Sr₃Sc₂O₆(1 0 1) (I4/mmm, no. 139), from the bulk band edges by ML-r2SCAN meta-GGA => electron affinity 1.41 eV
Mg₃Cu₅ (Cmmm, no. 65) by ML-r2SCAN meta-GGA => plasmonic quality −ε1/ε2 at 633 nm 1.47